Neural-network predictions (not first-principles results).

We ran ML-r2SCAN meta-GGA on SrSn(PSe4)2 in #15 (remark: without LO-TO splitting) and found that its top zone-centre optical mode is 467 cm⁻¹.
When a SiGe (87.5% Ge)/In0.1875Ga0.8125As0.1875Sb0.8125 heterostructure, (001) orientation, at the in-plane lattice constant of Si0.03125Ge0.96875 is calculated with ML-HSE06+SOC (remark: this method failed a lab check), the valence band offset Ev(first layer) − Ev(second layer) is -0.52 eV.
When Ca6ZnMnO8 in #18 is calculated with ML-r2SCAN meta-GGA (remark: without LO-TO splitting), the top zone-centre optical mode is 535 cm⁻¹.
When TlAgAu2Br4 in #23 is calculated with ML-r2SCAN+rVV10, the electron effective mass is 0.92 m₀.
When a β-Al0.25In0.5Ga1.25O3/β-(Al0.125Ga0.875)2O3 heterostructure, (−201) orientation, at the in-plane lattice constant of β-Al1.25In0.5Ga0.25O3 is calculated with an ML model of a dielectric-dependent hybrid+SOC (remark: this method failed a lab check), the conduction band offset Ec(second layer) − Ec(first layer) is 0.13 eV.
When the Ti4Mn2IrGe(01-12) surface in #166 is calculated with ML-r2SCAN meta-GGA, the work function Φ is 3.78 eV.
When TiN(001) on top of Na2O(111) (antifluorite structure) is calculated with ML-r2SCAN+rVV10 (remark: this method failed a lab check), the work of separation W_sep is 0.62 J m⁻².
When Ca7Nb2 in #164 is calculated with ML-r2SCAN meta-GGA, the estimated energy band gap is 0.00 eV.